Estimates for ideal, clean interfaces

P63/mcm Hf5Ge3(0001) on R3m InSe(0001) was studied in ML-r2SCAN+rVV10 (remark: this method failed a lab check: work of separation), where its work of separation per unit area equals 2.06 J/m^2.
Within ML-r2SCAN+rVV10, the Nb$_{4}$N$_{5}$(100)/Be(10$\bar{1}$1) interface is found to have a work of separation per unit area of 2.41 J/m^2.
Fm-3m Ac(100) on Pnma Cr3C2(001) was studied in ML-r2SCAN+rVV10, where its work of separation per unit area equals 2.76 J/m^2.
Within ML-r2SCAN+rVV10, the Cr$_{3}$Si(110)/NbAu$_{2}$(10$\bar{1}$1) interface is found to have a work of separation per unit area of 4.4 J/m^2.
Within ML-r2SCAN+rVV10, the ZnGeO$_{3}$(0001)/Bi$_{2}$Se$_{3}$(0001) interface is found to have a work of separation per unit area of 0.45 J/m^2.
the CdTe(110)/Sc$_{2}$Te$_{3}$(001) interface was studied in ML-r2SCAN+rVV10, where its work of separation per unit area equals 0.36 J/m^2.
Within ML-r2SCAN+rVV10, the bcc W(100)/Na$_{3}$OCl(100) interface (remark: this method failed a lab check: work of separation) is found to have a work of separation per unit area of 2.38 J/m^2.
Within ML-r2SCAN+rVV10, the Rb$_{2}$PtC$_{2}$(10$\bar{1}$0)/AlGa$_{3}$N$_{4}$(010) [wurtzite (11-20)] interface is found to have a work of separation per unit area of 0.51 J/m^2.
Within ML-r2SCAN+rVV10, the Hf$_{3}$Te$_{2}$(001)/Bi$_{2}$Ir$_{2}$O$_{7}$(100) interface is found to have a work of separation per unit area of 0.55 J/m^2.
the CaAgAs(10$\bar{1}$0)/Li$_{2}$Se(111) interface was studied in ML-r2SCAN+rVV10, where its work of separation per unit area equals 0.94 J/m^2.
Within ML-r2SCAN+rVV10, the Ta$_{2}$O$_{5}$(110)–TiAl(101) interface (remark: this method failed a lab check: a work of adhesion's change between two substrates) is found to have an interface separation energy of 1.65 J/m^2.
the LiGa(111)/Co$_{2}$MnSi(110) interface was studied in ML-r2SCAN+rVV10, where its work of separation per unit area equals 1.94 J/m^2.
the Rh$_{2}$P(100)/BaMg$_{2}$As$_{2}$(0001) interface was studied in ML-r2SCAN+rVV10 (remark: this method failed a lab check: work of separation), where its work of separation per unit area equals 2.32 J/m^2.
Within ML-r2SCAN+rVV10, Fm-3m KI(100) on C2/c BiVO4(010) is found to have a work of separation per unit area of 0.54 J/m^2.
Within ML-r2SCAN+rVV10, the ZnSiN$_{2}$(100)/MgRh$_{2}$O$_{4}$(111) interface is found to have a work of separation per unit area of 2.8 J/m^2.
P-62m Pt2Ge(10-11) on P21/c ZrO2(11-1) was studied in ML-r2SCAN+rVV10 (remark: this method failed a lab check: work of separation), where its work of separation per unit area equals 1.28 J/m^2.
the MoSi$_{2}$(101)/Sb$_{2}$Te(0001) interface was studied in ML-r2SCAN+rVV10, where its work of separation per unit area equals 1.2 J/m^2.
Within ML-r2SCAN+rVV10, the SrPd$_{2}$(100)/TiAl$_{3}$(001) interface is found to have a work of separation per unit area of 3.44 J/m^2.
the MnPt(001)/TaSi$_{2}$(0001) interface was studied in ML-r2SCAN+rVV10, where its work of separation per unit area equals 4 J/m^2.
the WO$_{2}$(100)–Ce(001) interface was studied in ML-r2SCAN+rVV10 (remark: this method has passed no lab check, and failed one on pairs that react), where its interface separation energy equals 2.7 J/m^2.
Pnnm CrB4(100) on P6/mmm NbAu2(10-10) was studied in ML-r2SCAN+rVV10, where its work of separation per unit area equals 5.72 J/m^2.
Within ML-r2SCAN+rVV10, Sb(0001) on Sn-ended Zr2SnC(0001) (211 MAX structure) (remark: this method has passed no lab check, and failed one on pairs that react) is found to have an interface separation energy of 0.81 J/m^2.
the Cu$_{3}$Al(001)/RbAlF$_{4}$(100) interface was studied in ML-r2SCAN+rVV10 (remark: this method failed a lab check: work of separation), where its work of separation per unit area equals 0.45 J/m^2.
the cubic ZrO$_{2}$(110)/ZnTiO$_{3}$(10$\bar{1}$4) interface was studied in ML-r2SCAN+rVV10, where its work of separation per unit area equals 1.97 J/m^2.
the Co$_{2}$FeSi(110)/Bi$_{2}$Te$_{3}$(0001) interface was studied in ML-r2SCAN+rVV10 (remark: this method failed a lab check: work of separation), where its work of separation per unit area equals 1.02 J/m^2.
the ScB$_{12}$(111)/CaI$_{2}$(0001) interface was studied in ML-r2SCAN+rVV10 (remark: this method failed a lab check: work of separation), where its work of separation per unit area equals 0.3 J/m^2.
Within ML-r2SCAN+rVV10, the LaZn(100)/HfO$_{2}$(010) [Pbca] interface (remark: this method failed a lab check: work of separation) is found to have a work of separation per unit area of 2.61 J/m^2.
Within ML-r2SCAN+rVV10, the ZrW$_{2}$(110)/LiAlGe(110) interface (remark: this method failed a lab check: work of separation) is found to have a work of separation per unit area of 2.92 J/m^2.
the K(111)/Ir(111) interface was studied in ML-r2SCAN+rVV10, where its work of separation per unit area equals 1.63 J/m^2.
Within ML-r2SCAN+rVV10, the RuB$_{2}$(110)/CuInS$_{2}$(110) interface (remark: this method failed a lab check: work of separation) is found to have a work of separation per unit area of 1.74 J/m^2.
Within ML-r2SCAN+rVV10, the FeAl$_{3}$Si$_{2}$(110)/RbYS$_{2}$(10$\bar{1}$4) interface (remark: this method failed a lab check: work of separation) is found to have a work of separation per unit area of 0.83 J/m^2.
Im-3m Fe(100) on Fm-3m LaTe(100) was studied in ML-r2SCAN+rVV10, where its work of separation per unit area equals 1.5 J/m^2.